Rough figures, taken from calculations and perturbed at random.

In the approximate r2SCAN meta-GGA description of Sn migration by the interstitial mechanism in GaP (F-43m, zinc-blende, charge 0), the 3D migration barrier is about 1.5 eV.
For the migration energy for two-dimensional diffusion in the (0 0 1) plane for interstitial Sn (Sn_i) diffusion in 4H-carborundum (charge state +2), the approximate HSE06 hybrid DFT value is 4.2 eV.
At the approximate HSE06 hybrid DFT level, the 3D migration barrier for interstitial Pt (Pt_i) diffusion in zinc-blende gallium(III) antimonide (charge state 0) is 0.53 eV.
The migration barrier height along [0 1 0] that approximate r2SCAN meta-GGA assigns to interstitial Zr (Zr_i) diffusion in θ-aluminium oxide (charge state +4) (remark: r2SCAN's barrier changed by +0.51 eV from the smaller supercell to the larger, so it may not be converged in the cell's size; In r2SCAN a form with the displaced host atom further from the guest, or the host further rearranged, lies up to 0.3 eV below the lowest compact form) is 2.29 eV.
The approximate r2SCAN meta-GGA value of the 3D migration barrier for interstitial Si (Si_i) diffusion in bixbyite yttrium(III) oxide (charge state 0) is about 1.56 eV.
In this work, the 3D migration barrier for interstitial Cl (Cl_i) diffusion in rhombohedral lanthanum aluminum oxide (charge state -1) (remark: The lowest form's or the saddle's largest moves, in the smaller cell and then in HSE06, add up to over 0.8 Å, so HSE06's value is less sure) at the approximate r2SCAN meta-GGA level is 0.96 eV.
The 3D migration barrier for Sb migration by the vacancy mechanism in AlAs (F-43m, zinc-blende, on As's site, paired with a vacancy of As, charge +1) (remark: The lowest form's or the saddle's largest moves, in the smaller cell and then in HSE06, add up to over 0.8 Å, so HSE06's value is less sure), according to approximate r2SCAN meta-GGA, is about 3.17 eV.
Within the approximate HSE06 hybrid DFT approximation, the 3D migration barrier for N migration by the interstitial mechanism in InP (F-43m, zinc-blende, charge +1, unpaired electrons: 2) (remark: If the spin changes on the way, to 0 unpaired electrons, the barrier in r2SCAN could be as low as 1.08 eV; If the spin changes on the way, to 0 unpaired electrons, the barrier in HSE06 could be as low as 1.18 eV) takes the value 1.58 eV.
The migration energy for two-dimensional diffusion in the (0 0 1) plane that approximate HSE06 hybrid DFT assigns to interstitial Br (Br_i) diffusion in 4H-carborundum (charge state -1) is about 1.1 eV.
For interstitial As (As_i) diffusion in ordered ferroelectric Hf0.5Zr0.5O2 (charge state -1), the migration barrier height along [0 0 1] at the approximate HSE06 hybrid DFT level of theory is 0.15 eV.
Method: approximate r2SCAN meta-GGA; property: migration energy for two-dimensional diffusion in the (0 0 1) plane; structure: N migration by the vacancy mechanism in SnO (P4/nmm, tetragonal, on O's site, paired with a vacancy of O, charge +1); value: 0.81 eV.
